Approximate values from a learned model for possibly hypothetical materials (not first-principles results)

When P-3m1 Ba5Nb4O15(0001) on Fd-3m Si(110), fit 2 is calculated with ML-r2SCAN+rVV10 with HSE06 band edges, the conduction offset (film less substrate) is 1.8 eV.

We ran ML-r2SCAN+rVV10 with HSE06 band edges on a cubic RuSi(100)/cubic ZnS(110) junction and found that its conduction offset (film less substrate) is -1.2 eV.

When an orthorhombic Ba2ZnBi2(110)/cubic GaAs(111)B junction is calculated with ML-r2SCAN+rVV10 with HSE06 band edges, the conduction offset (film less substrate) is -0.5 eV.

When Fm-3m CaF2(111) on P21/c GeS2(001) is calculated with ML-r2SCAN+rVV10 with HSE06 band edges, the conduction offset (film less substrate) is 3.6 eV.

We ran ML-r2SCAN+rVV10 with HSE06 band edges on a tetragonal AgAuF4(112)/B1 MgO(100) junction and found that its conduction offset (film less substrate) is -4.7 eV.

When an orthorhombic BaB2Se6(001)/cubic FeSi(110) junction is calculated with ML-r2SCAN+rVV10 with HSE06 band edges, the conduction offset (film less substrate) is 0.7 eV.

We ran ML-r2SCAN+rVV10 with HSE06 band edges on a cubic Li2Te(111)/trigonal Ge2Sb2Te5(0001) junction and found that its conduction offset (film less substrate) is 2.5 eV.

When a rhombohedral Sb2Te3(0001)/trigonal SiO2(10-10) junction is calculated with ML-r2SCAN+rVV10 with HSE06 band edges, the conduction offset (film less substrate) is -3.6 eV.

We ran ML-r2SCAN+rVV10 with HSE06 band edges on a cubic SrF2(111)/monoclinic TaON(100) junction and found that its conduction offset (film less substrate) is 2.9 eV.

When Fm-3m SrS(100) on Pmc21 ScAlN2(110) [wurtzite (10-10)] is calculated with ML-r2SCAN+rVV10 with HSE06 band edges, the conduction offset (film less substrate) is -1.0 eV.

When a cubic GaP(110)/tetragonal CdZnTe2(100) [zincblende (110)] junction, coincidence cell 2 is calculated with ML-r2SCAN+rVV10 with HSE06 band edges, the conduction offset (film less substrate) is 0.5 eV.

When a cubic InP(110)/polar orthorhombic ZrO2(100) junction, coincidence cell 4 is calculated with ML-r2SCAN+rVV10 with HSE06 band edges, the conduction offset (film less substrate) is -1.2 eV.

We ran ML-r2SCAN+rVV10 with HSE06 band edges on a tetragonal Cu2CdSiTe4(110)/olivine-type BeAl2O4(010) junction and found that its conduction offset (film less substrate) is -3.3 eV.

We ran ML-r2SCAN+rVV10 with HSE06 band edges on P42/mnm TiO2(100) on P-43m Cu3NbS4(100) and found that its conduction offset (film less substrate) is -1.4 eV.

When an orthorhombic KAs(001)/tetragonal InGaSb2(001) [zincblende (100)] junction is calculated with ML-r2SCAN+rVV10 with HSE06 band edges, the conduction offset (film less substrate) is 0.8 eV.

We ran ML-r2SCAN+rVV10 with HSE06 band edges on a cubic InP(110)/orthorhombic ScAlN2(010) [wurtzite (10-10)] junction, coincidence cell 2 and found that its conduction offset (film less substrate) is -1.7 eV.

When an orthorhombic GdScO3(001)/cubic Rb2Se(110) junction is calculated with ML-r2SCAN+rVV10 with HSE06 band edges (remark: 4f levels left out), the conduction offset (film less substrate) is 2.6 eV.

When a tetragonal KAgO(101)/tetragonal CuInS2(103) junction is calculated with ML-r2SCAN+rVV10 with HSE06 band edges, the conduction offset (film less substrate) is 1.1 eV.

We ran ML-r2SCAN+rVV10 with HSE06 band edges on a tetragonal InGaSb2(100) [zincblende (110)]/tetragonal MgF2(100) junction and found that its conduction offset (film less substrate) is -2.7 eV.

We ran ML-r2SCAN+rVV10 with HSE06 band edges on a cubic PbSe(111)/M'-type GdTaO4(001) junction (remark: 4f levels left out) and found that its conduction offset (film less substrate) is -1.1 eV.

We ran ML-r2SCAN+rVV10 with HSE06 band edges on a hexagonal CdS(11-20)/rhombohedral RbLuS2(10-14) junction and found that its conduction offset (film less substrate) is -1.3 eV.

We ran ML-r2SCAN+rVV10 with HSE06 band edges on a wolframite-type ZnWO4(010)/orthorhombic BeSiN2(010) junction and found that its conduction offset (film less substrate) is -3.7 eV.

We ran ML-r2SCAN+rVV10 with HSE06 band edges on a β-SiB3(100)/cubic SrTiO3(110) junction and found that its conduction offset (film less substrate) is 1.0 eV.

When R3c BiFeO3(11-20) on I4/mmm Sr3Ti2O7(001) is calculated with ML-r2SCAN+rVV10 with HSE06 band edges, the conduction offset (film less substrate) is 0.0 eV.